{"compound": "Si3N4(10-10) (P6_3/m) grown on BaSnO3(110) (Pm-3m), coincidence cell 2", "method": "ML-r2SCAN+rVV10 with HSE06 band edges", "ΔEv (Si3N4 relative to BaSnO3) [eV]": 1.56}
{"compound": "LiI(100) (Fm-3m) grown on ZnS(110) (F-43m)", "method": "ML-r2SCAN+rVV10 with HSE06 band edges", "ΔEv (LiI relative to ZnS) [eV]": 0.12}
{"compound": "LaSeF(0001) (P6_3/mmc) grown on ZrO2(111) (Fm-3m)", "method": "ML-r2SCAN+rVV10 with HSE06 band edges", "ΔEv (LaSeF relative to ZrO2) [eV]": 2.50}
{"compound": "LiAlSi(100) (F-43m) grown on Nb2Se9(001) (P-1)", "method": "ML-r2SCAN+rVV10 with HSE06 band edges", "ΔEv (LiAlSi relative to Nb2Se9) [eV]": 0.65}
{"compound": "Ag2SO4(001) (Fddd) grown on BaTiO3(100) (P4mm)", "method": "ML-r2SCAN+rVV10 with HSE06 band edges", "ΔEv (Ag2SO4 relative to BaTiO3) [eV]": 0.36}
{"compound": "P-4m2 Si3Ge(112) [diamond structure (110)] on Pa-3 MgSe2(110)", "method": "ML-r2SCAN+rVV10 with HSE06 band edges", "ΔEv (Si3Ge relative to MgSe2) [eV]": 1.21}
{"compound": "NaCl(110) (Fm-3m) grown on Bi4Ge3O12(100) (I-43d)", "method": "ML-r2SCAN+rVV10 with HSE06 band edges", "ΔEv (NaCl relative to Bi4Ge3O12) [eV]": -0.47}
{"compound": "CdBr2(0001) (P6_3mc) [4H polytype] grown on SrGd2O4(100) (Pnma)", "method": "ML-r2SCAN+rVV10 with HSE06 band edges", "remark": "4f levels left out", "ΔEv (CdBr2 relative to SrGd2O4) [eV]": -2.80}